Estimated by a model fitted to DFT

- 3C-SiC, Cl_C-Te_C complex: ML-HSE06 (remark: shallow levels aren't counted) ε(+4/+3) − E_V 0.79 eV